Estimates, from a fitted model

For each compound: ML-estimated energy of formation [eV atom⁻¹]; ML-estimated shear modulus μ [gigapascals]; ML-estimated melting point [K]; ML-estimated total thermal conductivity [W/(cm K)]
CsAgS = -0.83 7.8 939 0.0061
O9 Sc2 Sr3 W1 = -3.33 80 2500 0.0334
F5 Mn1 Se1 = -2.18 15.6 699 0.0116
TiGaPt2 = -0.76 42.9 1682 0.077
Fe2CuPd6 = -0.14 58 1431 0.53
Ga3 Ni2 Si3 Y2 = -0.69 57 1376 0.250
Al2 Cl4 Mn1 O3 = -2.21 19.8 888 0.0401
Pd3 Sr1 = -0.47 39.7 1579 0.458